| Compound | Symmetry | System | Method | Remark | Result |
|---|---|---|---|---|---|
| CuAu (101)/B-terminated Mo2B (001) (CuAl2 type) | - | - | ML-r²SCAN+rVV10 | this method failed a lab check | work of separation 3.00 J/m² |
| tetragonal zirconium cobalt germanide ZrCo2Ge2 | I4/mmm | - | ML-r2SCAN | - | resistivity at 300 K 19.4 μΩ cm |
| trigonal Mo2Se3S | P3m1 | vanadium-on-molybdenum substitution, in the growth limit that most favours this defect | ML-r²SCAN+rVV10 with HSE06 band edges | further charges may be stable | formation energy with Fermi level in mid gap -0.15 eV |
| cubic niobium zinc nitride Nb3Zn3N | Fd-3m | (111) face | an ML model of the study of adsorption in HSE06 (starting from r²SCAN's structures) | - | adsorption energy of H by HSE06 -1.41 eV |
| trigonal strontium scandium iridium oxide SrScIrO6 | P312 | - | ML-r2SCAN | - | energy of formation -2.07 eV per atom |
| rhombohedral actinium thallium tungsten oxide AcTlWO5 | R-3c | - | ML-r2SCAN | - | bulk modulus 65 GPa |
| rhombohedral rubidium potassium gold antimonide Rb2KAu3Sb2 | R-3m | potassium vacancy defect | ML-HSE06 | further charges may be stable | transition level above valence band (+1/0) 0.01 eV |
| Pd3S (110)/CaIn2P2 (10-10) interface | - | - | ML-r²SCAN+rVV10 | this method failed a lab check | work of separation 1.69 J/m² |